# Predictions of a model fitted to DFT for possibly hypothetical materials (not first-principles results)

We ran ML-r2SCAN+rVV10 on an Ag(001) coating on X1 oxyorthosilicate-structured La2SiO5(−101) (remark: this method failed a lab check) and found that its work of interfacial separation per unit area is 0.73 J/m². We ran ML-r2SCAN+rVV10 on a Rh(111) coating on Ta-terminated ε-Fe2N-structured Ta2N(0001) (remark: this method failed a lab check) and found that its work of interfacial separation per unit area is 6.46 J/m². When Pb(111) on NbSi2(11−21) (C40 structure) is calculated with ML-r2SCAN+rVV10 (remark: this method failed a lab check), the work of interfacial separation per unit area is 1.44 J/m². When a TiAl(101) coating on delafossite-structured CuAlO2(01−12) is calculated with ML-r2SCAN+rVV10 (remark: this method failed a lab check), the work of interfacial separation per unit area is 1.85 J/m². We ran ML-r2SCAN+rVV10 on a NiAl(110) coating on orthorhombic perovskite-structured SrHfO3(001) (remark: this method failed a lab check) and found that its work of interfacial separation per unit area is 1.44 J/m². We ran ML-r2SCAN+rVV10 on V(110) on Ga2O3(01−12) (corundum structure) (remark: this method failed a lab check) and found that its work of interfacial separation per unit area is 3.33 J/m². We ran ML-r2SCAN+rVV10 on a Cu3Au(111) coating on scheelite-structured SrMoO4(112) (remark: this method failed a lab check) and found that its work of interfacial separation per unit area is 0.66 J/m². We ran ML-r2SCAN+rVV10 on a Nb(110) coating on tugarinovite-structured MoO2(100) (remark: this method failed a lab check) and found that its work of interfacial separation per unit area is 3.04 J/m². When an Al(111) coating on orthorhombic perovskite-structured LaScO3(100) is calculated with ML-r2SCAN+rVV10 (remark: this method failed a lab check), the work of interfacial separation per unit area is 1.28 J/m². We ran ML-r2SCAN+rVV10 on a Sr(001) coating on rhombohedral perovskite-structured LaAlO3(10−10) (remark: this method failed a lab check) and found that its work of interfacial separation per unit area is 0.99 J/m². When a Pt(111) coating on ζ-Fe2N-structured Mo2C(110) is calculated with ML-r2SCAN+rVV10 (remark: this method failed a lab check), the work of interfacial separation per unit area is 4.53 J/m². We ran ML-r2SCAN+rVV10 on a Pb(001) coating on Si3N4(0001) (β-silicon nitride type) (remark: this method failed a lab check) and found that its work of interfacial separation per unit area is 0.63 J/m².